Within ML-r2SCAN+rVV10, the P4̄3m Cu₃TaTe₄(110)/P3̄1m PbSb₂O₆(112̄0) interface (remark: this method failed a lab check) is found to have a W_sep of 0.8 J m-2. the Zn-V-Cu compound Zn₃V₃Cu₂ (space group P2₁2₁2, no. 18) was studied in ML-DFT-r2SCAN, where its bulk modulus B equals 126 GPa. Within ML-r2SCAN+rVV10, W₃TeIn₅ (space group Cm, no. 8) is found to have a formation energy per atom of 0.1 eV per atom. an I4/mcm Ta₂Ni(101) contact on Fm3̄m LiCl(100) was studied in ML-r2SCAN+rVV10 with HSE06 band edges (remark: this method failed a lab check), where its Φ_Bn equals 3.0 eV. MgLa on InGaAs2(001) was studied in ML-DFT-r2SCAN, where its interfacial energy per unit area (γ_int) equals -2.4 J m-2. an Ag₃Zn gate on a-SiO₂ was studied in ML-DFT-r2SCAN (remark: a learned potential made the glass), where its unrelaxed work of adhesion equals 0.2 J m-2. Within ML-DFT-r2SCAN, K₂GeTeS₆ (space group R3, no. 146) is found to have a predicted energy band gap of 1.6 eV. the Ge₀.₈₇₅Sn₀.₁₂₅/Zn₀.₂₅Cd₀.₁₈₇₅Mg₀.₅₆₂₅Se heterojunction on Cd₀.₆₂₅Mg₀.₃₇₅S(110) was studied in ML-HSE06+SOC (remark: this method failed a lab check), where its valence-band edge of Ge₀.₈₇₅Sn₀.₁₂₅ above that of Zn₀.₂₅Cd₀.₁₈₇₅Mg₀.₅₆₂₅Se equals 2.0 eV. the RhAs/GaN(0001̄) contact was studied in ML-r2SCAN with HSE06 band edges (remark: this method failed a lab check), where its Φ_Bn equals 1.5 eV. Within ML-DFT-r2SCAN, Hf₄Sc₅NbTe₄Se₈ (space group I4/m, no. 87) is found to have a bulk modulus B of 68 GPa. Within ML-r2SCAN+rVV10 with HSE06 band edges, a Pm3̄m SmRh(100) contact on P3̄1m BaSb₂O₆(112̄0) (remark: this method failed a lab check; 4f levels left out) is found to have a Φ_Bn of 0.4 eV. The (1 1 1̄) facet of barium bismuth gallium oxide BaBi₂Ga₂O₇ (space group C2, no. 5) was studied in ML-DFT-r2SCAN, where its surface formation energy equals 0.7 J m-2. The (0 1 0) facet of strontium gadolinium nickel oxide SrGd₂NiO₅ (space group Immm, no. 71) was studied in ML-r2SCAN+U, where its ionization potential (IP) equals 5.5 eV. Within ML-DFT-r2SCAN, the yttrium gallium nitride YGa₃N₄ (space group Pca2₁, no. 29) is found to have a hole mass of 2.3 m_e. Within ML-HSE06+SOC, Si0.09375Ge0.90625/Si0.5Ge0.5 on Ge(001) (remark: this method failed a lab check) is found to have a conduction-band edge of Si₀.₅Ge₀.₅ above that of Si₀.₀₉₃₇₅Ge₀.₉₀₆₂₅ of -0.4 eV. barium thiocyanate (Ba(SCN)₂) (space group C2/c, no. 15) was studied in ML-DFT-r2SCAN, where its high-frequency relative permittivity equals 3.1.